Estimates for ideal, clean interfaces

Pnnm NiSb2(010) on Cmc21 K2S3(100) by surrogate r2SCAN+rVV10 (remark: this method failed a lab check: work of separation) → ideal work of separation 0.51 J m-2
I4$_1$md NbP (101) on a Fm-3m Pt (111) substrate by surrogate r2SCAN+rVV10 → ideal work of separation 4.23 J m-2
P-62m Pd2Si(11-21) on P4/mmm TaRu(110) by surrogate r2SCAN+rVV10 → ideal work of separation 3.97 J m-2
Pt3Sn(111) on Sn-ended Zr2SnC(0001) (211 MAX structure) by surrogate r2SCAN+rVV10 (remark: this method has passed no lab check, and failed one on pairs that react) → ideal work of separation 2.75 J m-2
Cmcm ScSi (111) on a P4/mbm Mo$_3$B$_2$ (110) substrate by surrogate r2SCAN+rVV10 → ideal work of separation 4.11 J m-2
Pnnm PtGe$_2$ (110) on an I4$_1$md TaAs (101) substrate by surrogate r2SCAN+rVV10 → ideal work of separation 2.21 J m-2
I4/m Ti$_5$Se$_4$ (100) on a P6$_3$/mmc RhTe (10-10) substrate by surrogate r2SCAN+rVV10 → ideal work of separation 0.6 J m-2
Im-3m W (111) on a Fm-3m Rh (100) substrate by surrogate r2SCAN+rVV10 → ideal work of separation 5.47 J m-2
interface between Sr (001) and ReB$_2$ (11−20) (rhenium diboride structure) by surrogate r2SCAN+rVV10 (remark: this method has passed no lab check, and failed one on pairs that react) → ideal work of separation 2.33 J m-2
Pm-3m TlCl (110) on a P2$_1$/c Sr$_2$B$_2$O$_5$ (001) substrate by surrogate r2SCAN+rVV10 → ideal work of separation 0.85 J m-2
Im-3m W (100) on a P6$_3$mc AlN (0001)A substrate by surrogate r2SCAN+rVV10 (remark: this method failed a lab check: work of separation) → ideal work of separation 4.04 J m-2
Fdd2 Y3Ge5(011) on Ibam SiS2(110) by surrogate r2SCAN+rVV10 (remark: this method failed a lab check: work of separation) → ideal work of separation 0.46 J m-2
I4/m Ti$_5$Se$_4$ (100) on a Fd-3m HfW$_2$ (111) substrate by surrogate r2SCAN+rVV10 → ideal work of separation 2.23 J m-2
Fm-3m Ni (100) on a Pnma ZrGe (110) substrate by surrogate r2SCAN+rVV10 → ideal work of separation 3.37 J m-2
I41/amd ScVO4(110) on Cmc21 Si2N2O(010) by surrogate r2SCAN+rVV10 → ideal work of separation 1.27 J m-2
Pm-3m HoRh (100) on a Fm-3m Al (100) substrate by surrogate r2SCAN+rVV10 → ideal work of separation 4.1 J m-2